Estimates from a network trained on simulations for real and hypothetical materials (not simulated directly)

When a-(La2O3)0.351(HfO2)0.649 is calculated with ML-r2SCAN (remark: a learned potential made the glass), the εs is 22.5.
When a-(SiO2)0.867(ZrO2)0.112(La2O3)0.02 is calculated with ML-r2SCAN (remark: a learned potential made the glass), the εs is 5.20.
We ran ML-r2SCAN on a-Y18As8Se74 (at.%) (remark: a learned potential made the glass) and found that its εs is 14.0.
When amorphous Ni77Se23 oxide is calculated with ML-r2SCAN (remark: a learned potential made the glass), the εs is 11.4.
When a-(SrO)0.81(ZrO2)0.19 is calculated with ML-r2SCAN (remark: a learned potential made the glass), the εs is 14.9.
When amorphous In oxynitride with 17% N is calculated with ML-r2SCAN (remark: a learned potential made the glass), the εs is 17.5.
When a-(In2O3)0.342(SnO2)0.295(GeO2)0.215(WO3)0.148 is calculated with ML-r2SCAN (remark: a learned potential made the glass), the εs is 14.6.
We ran ML-r2SCAN on a-(SnO2)0.83(In2O3)0.123(Al2O3)0.047 (remark: a learned potential made the glass) and found that its εs is 14.6.